Estimates, from a fitted model

Columns: ML-estimated thermal conductivity λ [W/mK]; ML-estimated Young's modulus [gigapascals]; ML-estimated bulk modulus [GPa]; ML-estimated characteristic Debye temperature [K]; ML-estimated melting temperature T_m [kelvin]
Ta3Ni3Sb4 (tantalum nickel antimonide) 4.4 148 120 268 1544
CdP3Pd10 20 127 162 251 1364
Bi2ZrO5 (bismuth zirconium oxide) 1.6 119 83 319 1573
Sn(BiS2)2 0.8 52 40.2 204 1018
Ca2ZnAs2 (calcium zinc arsenide) 2.1 83 53 326 1558
Tl2B4PdO8 2.7 49.9 39.2 267 1020
NdPd5N 25 155 152 287 1567
Ga0.75In0.25S (gallium indium sulfide) 2.8 51 36.0 242 1102
Ag0.086Cu1.634Zn1.16Sn0.99Se4 2.3 64 59 243 1092
SnH2 7.4 21.5 10.7 191 299
Ca0.93Mg0.07CO3 2.4 87 74 503 1328
Hg0.0252Zn0.8148Be0.04Ba0.12Se 1.1 68 58 248 1490
Mg2SnGeAs4 (space group No. 82) 4.9 67 60 283 1059
Nb4GeTe4 1.2 83 56 228 1564
MgGeP2 21 87 71 400 1318
CeGaBi2 intermetallic 4.0 65 60 164 1093